La2CuSbS5 (space group Cmc21) was studied in ML-HSE06, where its predicted band gap equals 0.99 eV.
an amorphous SiO$_2$/HfO$_2$ gate stack with 10.9×10¹⁴ cations/cm² in its TlO_x dipole layer was studied in ML-r²SCAN (remark: a learned potential made the glass; this method failed a lab check; the HfO2 is largely crystalline), where its threshold shift equals -1.157 V.
Within ML-r²SCAN, a HfZn$_2$/AlP (110) stack is found to have an interface energy of 0.64 J/m².
Cu$_2$O (111) [Pn$\bar{3}$m] covered by Sb$_2$Se$_3$ (100) [Pnma] was studied in ML-r²SCAN+rVV10 with HSE06 band edges, where its valence offset (film less substrate) equals -0.38 eV.
Diffusion of interstitial Te in Mn2 Rh1 Te6 (space group C2/m) (path: the easiest) was studied in ML-r²SCAN on a learned potential's paths, where its migration barrier equals 0.27 eV.
Within ML-r²SCAN+rVV10 with HSE06 band edges, AgMg(110) on CaF2(110) (fluorite structure) is found to have an electron barrier of 2.64 eV.
Mn on Ga's site in Ca5Ga6O14 (space group Cmc21) was studied in an ML model of the study of a defect (r²SCAN, against HSE06's band edges, with one trapped carrier's self-interaction removed) (remark: further charges may be stable), where its defect's formation energy in mid-gap, under the growth that favours it equals 0.81 eV.
Ga vacancy in Bi2ScGaO6 (space group P1) was studied in ML-r²SCAN with HSE06 band edges (remark: further charges may be stable), where its transition level above valence band (0/-1) equals 1.00 eV.
The (110) surface of Ca3Sb (space group C2/m) was studied in ML-r²SCAN, where its work function equals 2.67 eV.
a film of Cu$_3$Al (100) [Pmmn] on AgGaS$_2$ (110) [I$\bar{4}$2d] was studied in ML-r²SCAN+rVV10 (remark: this method failed a lab check), where its work of separation equals 1.28 J/m².
Ca2 Cl6 Mn1 (space group C2/m) was studied in ML-r²SCAN+rVV10, where its mean electron effective mass equals 2.53 electron masses.
a-La$_2$O$_3$ on top of single-layer MoS$_2$ was studied in ML-r²SCAN with hybrid band edges (remark: a learned potential made the glass; this method failed a lab check), where its electron barrier equals 3.72 eV.
the GaSb/In$_{0.5625}$Al$_{0.0625}$Ga$_{0.375}$As interface, coherently strained to (001)-oriented In$_{0.375}$Al$_{0.625}$As was studied in ML-HSE06 + SOC (remark: this method failed a lab check), where its electron barrier from the first layer into the second equals -0.78 eV.
a film of HoNiSb (110) [F$\bar{4}$3m] on Dy$_2$O$_3$ (110) [Ia$\bar{3}$] was studied in ML-r²SCAN+rVV10 (remark: this method failed a lab check), where its work of separation equals 1.34 J/m².
Ba1 Bi1 Pd2 Sb1 (space group P2$_1$/m) was studied in ML-r²SCAN (remark: without LO-TO splitting), where its highest zone-center phonon frequency equals 169 cm⁻¹.
Within ML-r²SCAN+rVV10 with HSE06 band edges, Cu$_2$GeS$_3$ (010) [Cc] with a Ti (10$\bar{1}$0) [P6$_3$/mmc] overlayer (remark: this method failed a lab check) is found to have an electron barrier of 0.36 eV.
B2 Ca2 N4 Sr1 (space group P$\bar{1}$) was studied in ML-r²SCAN (remark: without LO-TO splitting), where its highest zone-center phonon frequency equals 1640 cm⁻¹.
Within ML-HSE06, FrTiSn3Pb3Se11 (space group C2/c) is found to have a predicted band gap of 0.07 eV.
Within ML-r²SCAN+rVV10, amorphous Y-Hf-O-N (cation ratio Y:Hf = 68:32, N/(N+O) = 0.39) (remark: a learned potential made the glass) is found to have a density of 6.55 g/cm³.
O migration by the vacancy mechanism in Ca3SnO (space group Pm-3m) (path: the easiest) was studied in ML-r²SCAN+rVV10 on a learned potential's paths, where its migration barrier equals 3.93 eV.
BaSrFe4Se4O2 (space group Pc) (at 300 K) was studied in ML-r²SCAN, where its isotopically pure lattice thermal conductivity equals 1.17 W/(m K).
Within ML-r²SCAN, a PdCu$_3$/4H-SiC (0001) stack is found to have an interface energy of 1.32 J/m².
Within ML-RPBE, the (100) surface of Cd2 Mn1 Se3 (space group Cmc2$_1$) is found to have an adsorption energy of N by RPBE of 2.53 eV.
The (001) surface of Mo2Co2Ga (space group Immm) was studied in ML-r²SCAN, where its adsorption energy of H2O by r2SCAN equals -0.67 eV.